Task: estimate the ML-r2SCAN result for a Nb3Ge/InGaP2 (001) Schottky junction.
Answer: interface energy -0.10 J/m²

Q: What does ML-r2SCAN give for a NbPd3/Ga2AsP (001) Schottky junction?
A: The interface energy is 0.56 J/m².

Q: What does ML-r2SCAN give for FePt3 on ZnO(10-10)?
A: The interface energy is 1.82 J/m².

Q: What does ML-r2SCAN give for a Sc3RuC4/GaAs (110) Schottky junction?
A: The interface energy is -0.18 J/m².

Q: What does ML-r2SCAN give for an YIr2/AlN (10-10) Schottky junction?
A: The interface energy is 1.91 J/m².

Task: estimate the ML-r2SCAN result for a TiPt8/ZnS (110) Schottky junction.
Answer: interface energy 1.08 J/m²

Task: estimate the ML-r2SCAN result for a CuAl2/c-BN (110) Schottky junction.
Answer: interface energy 3.02 J/m²

Task: estimate the ML-r2SCAN result for an ErS/Ge (100) Schottky junction.
Answer: interface energy 0.50 J/m²

Task: estimate the ML-r2SCAN result for a Zr3Au/CdTe (001) Schottky junction.
Answer: interface energy 0.05 J/m²

Task: estimate the ML-r2SCAN result for a HfSn/AlSb (001) Schottky junction.
Answer: interface energy 0.63 J/m²

Task: estimate the ML-r2SCAN result for a FeNi/SiGe (110) Schottky junction.
Answer: interface energy 1.42 J/m²

Q: What does ML-r2SCAN give for a TiPdGe/AlGaAs2 (110) Schottky junction?
A: The interface energy is 0.89 J/m².

Q: What does ML-r2SCAN give for MgY on AlGaSb2(001)?
A: The interface energy is -1.19 J/m².

Q: What does ML-r2SCAN give for an AuZn/AlGaAs2 (001) Schottky junction?
A: The interface energy is 0.68 J/m².

Q: What does ML-r2SCAN give for a TiN/Si (111) Schottky junction?
A: The interface energy is 1.79 J/m².

Task: estimate the ML-r2SCAN result for a TaRu/ZnS (001) Schottky junction.
Answer: interface energy 0.68 J/m²

Task: estimate the ML-r2SCAN result for a Fe3Si/GaAs (100) Schottky junction.
Answer: interface energy 2.12 J/m²

Q: What does ML-r2SCAN give for an YRh/ZnS (001) Schottky junction?
A: The interface energy is -0.89 J/m².

Task: estimate the ML-r2SCAN result for a Zr5Ge3/β-Ga2O3 (010) Schottky junction.
Answer: interface energy -0.81 J/m²

Task: estimate the ML-r2SCAN result for an InBi/diamond (111) Schottky junction.
Answer: interface energy 3.74 J/m²

Task: estimate the ML-r2SCAN result for AuCu on CdTe(001).
Answer: interface energy 0.73 J/m²

Q: What does ML-r2SCAN give for a HfGa2/GaN (10-10) Schottky junction?
A: The interface energy is 0.88 J/m².

Task: estimate the ML-r2SCAN result for a Ti3AlC2/GaAs (100) Schottky junction.
Answer: interface energy -0.79 J/m²

Q: What does ML-r2SCAN give for a LaSn3/GaN (0001) Schottky junction?
A: The interface energy is 0.84 J/m².